Ca2RuF8 (No. 12), (31-1)-oriented surface; ML-r2SCAN meta-GGA; mean tensile surface stress (τ11 + τ22)/2 0.59 N/m
ZrTi2ZnB8 (P-3m1); ML-r2SCAN meta-GGA; ε2^inter(5 eV) 9.2
La3As2Te (P-3m1); ML-r²SCAN+rVV10; reflectance at 633 nm 27.7 %
ZrScGa2 (No. 141); ML-r2SCAN meta-GGA; DOS(EF) 0.626 per eV per atom
Y2Mg4AlPt (Pm); ML-r2SCAN meta-GGA; bulk modulus 59 GPa
BaAgPdSn2 (No. 129); ML-r2SCAN meta-GGA; figure of merit ρ0λ 15.8 ×10⁻¹⁶ Ω m²
RbK3Ag2Sb2 (No. 6); ML-r²SCAN+rVV10 shifted to the HSE06 gap; absorption threshold for vertical transitions at α = 1 μm⁻¹ 2.14 eV
Sc5TeS4 (No. 71); ML-r2SCAN meta-GGA; stiffness coefficient c44 43.2 GPa
F-43m AlP(111)A on C2/m HgCdO2(010); ML-r²SCAN+rVV10; shortest nearest-neighbor distance across the interface 1.74 Å
Pb(111) on diamond-structured C(001); ML-r²SCAN+rVV10 (remark: this method failed a lab check); contact angle (CA) 0 degrees
TiN(100) (Fm-3m)/TlAsS2(001) (P2_1/c); ML-r²SCAN+rVV10; shortest nearest-neighbor distance across the interface 2.56 Å
Ba7MnSc6F34 (No. 12); ML-r²SCAN+U; stiffness coefficient c13 47 GPa
Dy2RhNi2 (Immm); ML-r2SCAN meta-GGA (remark: 4f moments left out); largest site-resolved magnetic moment 0.274 μB
CsAs2IBrCl (No. 11); ML-r²SCAN+rVV10 shifted to the HSE06 gap; absorption threshold for vertical transitions at α = 1 μm⁻¹ 2.47 eV
LiCa4GaAs2P2 (No. 119); ML-r²SCAN + spin-orbit coupling; valence-band spin splitting Δv 0.02 meV
Mg7Si8O22Br2 (No. 58); ML-r2SCAN meta-GGA; DOS effective mass md* of the conduction band 0.47 m_e
Cs2Cu3O4 (No. 166); ML-r²SCAN+U+rVV10; largest site-resolved magnetic moment 0.60 μB
PtIn5Se8 (No. 7); ML-r²SCAN+rVV10 shifted to the HSE06 gap; estimated blueshift of the absorption onset from the bandgap 0.154 eV
Fr3Rb9Pd8Au4 (No. 2), at 300 kelvin; ML-r2SCAN meta-GGA; cutoff frequency for 50% of the phonon heat transport 18.1 1/cm
SnMgZnF6 (No. 163), at 300 kelvin; ML-r²SCAN+U; percentage of lattice thermal conductivity from wave-like tunnelling 33.7
W(100) (Pm-3n) contact to GaN(10-10) (P6_3mc); ML-r²SCAN+rVV10 with HSE06 band edges (remark: this method failed a lab check); p-type Schottky barrier 2.22 eV
Sr2Ga4Ni5Pd6W (No. 123); ML-r2SCAN meta-GGA; reflectance at 550 nm 58.6 %
BaTaF7 (No. 205), point defect V_F; ML-r²SCAN with HSE06 band edges (remark: further charges may be stable); E_CBM - E(-/0) 0.42 eV
EuIr5In (No. 166); ML-r2SCAN meta-GGA; current spin polarization -16 %